| Compound | Method | Remark | Electron barrier from the first layer into the second [eV] |
|---|---|---|---|
| In0.1875Ga0.8125As0.3125Sb0.6875/In0.125Al0.875Sb on AlSb(110) | ML-HSE06 + SOC | this method failed a lab check | 1.04 |
| GaN–In0.125Al0.625Ga0.25N heterointerface, (0001) orientation, at the in-plane lattice constant of In0.25Ga0.75N | ML-HSE06 + SOC | this method failed a lab check | 0.38 |
| In0.5625Ga0.4375As0.125P0.875–In0.25Al0.75P heterointerface, (110) orientation, at the in-plane lattice constant of GaAs | ML-HSE06 + SOC | this method failed a lab check | -0.03 |
| In0.25Al0.75N/Al0.25Ga0.75N on AlN(0001) | ML-HSE06 + SOC | this method failed a lab check | 0.35 |